These calculated values have been blurred a little, so none is exact

{"formula": "SiGe", "sg": "F-43m", "case": "interstitially diffusing Cr carrying total charge +1, ordered zinc-blende, unpaired electrons: 5", "xc": "approximate HSE06", "hopping barrier for long-range diffusion (in all three dimensions) [eV]": 0.78}
{"formula": "wurtzite AlN", "sg": "P63mc", "case": "Hf replacing an Al atom paired with Zn replacing an Al atom", "xc": "approximate HSE06", "complex binding energy for total charge +1 [eV]": -0.26}
{"formula": "zircon, ZrSiO4", "case": "F_O-V_Zr pair", "xc": "approximate HSE06", "remark": "v_Zr(-4) may not be converged", "binding energy evaluated at mid-gap [eV]": 2.14}
{"formula": "β-Si3N4", "case": "O_i defect paired with a single O interstitial at nearest-neighbour distance", "xc": "approximate HSE06", "remark": "O_i–O_i can rearrange into a lower defect; the host may rearrange around O_i(-2)", "binding energy for O_i(-2) + O_i(0) → O_i–O_i(-2) [eV]": 1.24}
{"formula": "monoclinic HfO2", "case": "S_O-Cu_i pair", "xc": "approximate HSE06", "remark": "the host may rearrange around S_O–Cu_i(+8); S_O–Cu_i(+8) may not be converged; S_O–Cu_i(+7) may not be converged; the host may rearrange around S_O–Cu_i(+7); a level of S_O–Cu_i may be missing", "thermodynamic +8/+7 level above the valence band [eV]": 0.26}
{"formula": "α-Ge", "case": "C on Ge's site next to C on Ge's site", "xc": "approximate HSE06", "complex binding energy for total charge -3 [eV]": -0.64}
{"formula": "alpha-Al2O3", "sg": "R-3c", "case": "C substituting for Al and one Ge atom in place of a host Al atom on neighbouring sites", "xc": "approximate HSE06", "remark": "C_Al–Ge_Al(-2) has rearranged away from the named sites; the host may rearrange around C_Al–Ge_Al(-2)", "association energy for C_Al(-1) + Ge_Al(-1) → C_Al–Ge_Al(-2) [eV]": 2.01}
{"formula": "wurtzite GaN", "case": "O_N-Sn_Ga pair", "xc": "approximate HSE06", "binding energy (positive if they attract) (Fermi level at mid-gap) [eV]": -0.87}
{"formula": "hexagonal BN", "case": "Be on B's site next to C on N's site", "xc": "approximate HSE06", "binding energy (positive if they attract) (Be_B(0) + C_N(0) → Be_B–C_N(0)) [eV]": 0.36}
{"formula": "Hf0.5Zr0.5O2 in hafnia's polar orthorhombic form, with Hf and Zr in alternate (001) planes", "case": "C on the O sublattice as a nearest neighbour of the N_O substitutional defect", "xc": "approximate HSE06", "remark": "a level of C_O–N_O may be missing", "transition level below conduction band (+1/0) [eV]": 2.47}
{"formula": "α-quartz SiO2", "case": "N on O's site next to Zr on Si's site", "xc": "approximate HSE06", "+2/+1 thermodynamic level (from VBM) [eV]": 1.41}
{"formula": "anatase TiO2", "case": "vacancy-mediated W_Ti (V_Ti partner) [-2]", "xc": "approximate r2SCAN", "migration energy (along [1 0 0]) [eV]": 3.12}